{"compound": "Ca3OZr5", "space_group": "#193", "system": "(10-10) slab", "method": "ML-DFT-r2SCAN", "surface energy [J/m²]": 0.96}
{"compound": "amorphous As-Te-Ge (36 at.% Te and 18 at.% Ge, balance As)", "method": "ML-r2SCAN with HSE06's shift", "remark": "a learned potential made the glass; this method failed a lab check", "estimated Tauc gap [eV]": 0.67}